| formula | symmetry | method | reflectivity at 450 nm [%] |
|---|---|---|---|
| Sr3Mg4Cu4 | I-43m | ML-DFT-r2SCAN | 61 |
| Sr4PtAg3 | Pm | ML-DFT-r2SCAN | 47 |
| Zr3Zn2CdNi3 | P-62m | ML-DFT-r2SCAN | 57 |
| Np40Sc3Sb21Se8 | P4/nbm | ML-DFT-r2SCAN | 39 |
| CsNa7Hg4Pt8 | Cmme | ML-DFT-r2SCAN | 47 |
| Sc2Bi3 | P4/mbm | ML-r2SCAN+rVV10 | 54 |
| La2Pd4Mg3Al | P-4m2 | ML-DFT-r2SCAN | 46 |
| Ca5Ag | C2/m | ML-DFT-r2SCAN | 60 |